Machine-learning estimates, not calculations

With ML-estimated r²SCAN+rVV10, we obtain for HfSi(001) covered by Hf$_3$AlN(021) a work of separation of 3.3 J/m².
Calculations on Cmce Ga(001) on P3121 BeF2(10-11) with ML-estimated r²SCAN+rVV10 (remark: this method failed a lab check: work of separation) yield a work of separation of 0.5 J/m².
Calculations on HfO$_2$(001) (baddeleyite type) with an In(101) overlayer with ML-estimated r²SCAN+rVV10 (remark: this method failed a lab check: a work of adhesion's change between two substrates) yield a work of separation of 0.7 J/m².
With ML-estimated r²SCAN+rVV10, we obtain for C2/m Pt3Si(110) on I4/mmm Na2HgO2(110) (remark: this method failed a lab check: work of separation) a work of separation of 1.2 J/m².
Calculations on Fd-3m PrMg2(110) on P21/m HfS3(001) with ML-estimated r²SCAN+rVV10 (remark: this method failed a lab check: work of separation) yield a work of separation of 2.1 J/m².
Calculations on Mo(110) on Ti-ended Ti3SiC2(0001) (312 MAX structure) with ML-estimated r²SCAN+rVV10 (remark: this method has passed no lab check, and failed one on pairs that react) yield a work of separation of 4.9 J/m².
Calculations on CoPt(100) covered by NbIr$_3$(100) with ML-estimated r²SCAN+rVV10 yield a work of separation of 5.5 J/m².
Calculations on InAs(110) covered by GdAlO$_3$(100) with ML-estimated r²SCAN+rVV10 yield a work of separation of 0.5 J/m².
With ML-estimated r²SCAN+rVV10, we obtain for Ga$_4$GeO$_8$(001) covered by AlB$_2$(10-12) (remark: this method failed a lab check: work of separation) a work of separation of 2.9 J/m².
With ML-estimated r²SCAN+rVV10, we obtain for Si-ended A15-structured Mo$_3$Si(110) with an Os(0001) overlayer (remark: this method has passed no lab check, and failed one on pairs that react) a work of separation of 5.1 J/m².
Calculations on ZrW$_2$(110) covered by YSi(111) with ML-estimated r²SCAN+rVV10 yield a work of separation of 3.2 J/m².
Calculations on C2/m TaAs2(10-1) on Fm-3m Ir(100) with ML-estimated r²SCAN+rVV10 yield a work of separation of 3.5 J/m².
Calculations on Sr(10-11) covered by Fe(100) with ML-estimated r²SCAN+rVV10 yield a work of separation of 1.8 J/m².
Calculations on ThN(111) covered by BaAg$_5$(0001) with ML-estimated r²SCAN+rVV10 yield a work of separation of 2.3 J/m².
Calculations on Fdd2 Y3Ge5(010) on Pm-3m CuAu3(100) with ML-estimated r²SCAN+rVV10 yield a work of separation of 2.4 J/m².
With ML-estimated r²SCAN+rVV10, we obtain for AlF$_3$(11-20) covered by Nb$_5$Se$_4$(100) (remark: this method failed a lab check: work of separation) a work of separation of 0.7 J/m².
With ML-estimated r²SCAN+rVV10, we obtain for HfO$_2$(−111) (baddeleyite type) with a CuAu(101) overlayer (remark: this method failed a lab check: a work of adhesion's change between two substrates) a work of separation of 0.9 J/m².
With ML-estimated r²SCAN+rVV10, we obtain for Pt$_2$Si$_3$(10-10) covered by Nb$_3$Sn(100) a work of separation of 3.5 J/m².
Calculations on Pm-3m SrTl(110) on Pm-3m ScRh3(100) with ML-estimated r²SCAN+rVV10 yield a work of separation of 2.9 J/m².
With ML-estimated r²SCAN+rVV10, we obtain for zircon-structured YVO$_4$(100) with an Y(0001) overlayer (remark: this method failed a lab check: a work of adhesion's change between two substrates) a work of separation of 2.3 J/m².
Calculations on Pm-3m FeCo(110) on P-421m BaS3(100) with ML-estimated r²SCAN+rVV10 (remark: this method failed a lab check: work of separation) yield a work of separation of 2.6 J/m².
With ML-estimated r²SCAN+rVV10, we obtain for BiF$_3$(100) covered by NaInSe$_2$(11-20) a work of separation of 0.8 J/m².
Calculations on Ir$_2$Si(010) covered by Ru$_7$B$_3$(11-20) with ML-estimated r²SCAN+rVV10 yield a work of separation of 4.5 J/m².
With ML-estimated r²SCAN+rVV10, we obtain for Sr$_3$SiO(001) covered by K$_2$S$_3$(100) a work of separation of 1.6 J/m².
Calculations on FeSe$_2$(001) covered by HfRu(111) with ML-estimated r²SCAN+rVV10 (remark: this method failed a lab check: work of separation) yield a work of separation of 3 J/m².
With ML-estimated r²SCAN+rVV10, we obtain for LaMg$_3$(110) covered by YZn(110) a work of separation of 1.8 J/m².
With ML-estimated r²SCAN+rVV10, we obtain for Cmcm LaRh(010) on Fd-3m Si(110) (remark: this method failed a lab check: work of separation) a work of separation of 2.2 J/m².
Calculations on Mg(0001) covered by CuAu$_3$(100) with ML-estimated r²SCAN+rVV10 yield a work of separation of 2.7 J/m².
With ML-estimated r²SCAN+rVV10, we obtain for SrMg$_2$Bi$_2$(0001) covered by trigonal SiO$_2$(10-10) a work of separation of 2.1 J/m².
With ML-estimated r²SCAN+rVV10, we obtain for BaAg$_2$(011) covered by Pt$_2$Ge(11-21) a work of separation of 1.9 J/m².
Calculations on HfO$_2$(100) (polar orthorhombic hafnia type) with a Fe(110) overlayer with ML-estimated r²SCAN+rVV10 (remark: this method failed a lab check: a work of adhesion's change between two substrates) yield a work of separation of 1.8 J/m².
With ML-estimated r²SCAN+rVV10, we obtain for P3121 IrGe4(10-11) on P-3m1 ZrS2(0001) (remark: this method failed a lab check: work of separation) a work of separation of 0.5 J/m².